Approximate values from a learned model for possibly hypothetical materials (not calculations).

A Fe substitutional on Dy in LaDyO3 (Pnma) was studied in ML-r2SCAN with HSE06 band edges (remark: further charges may be stable; 4f levels left out), where its transition level ε(-1/0) measured down from the CBM equals 3.34 eV.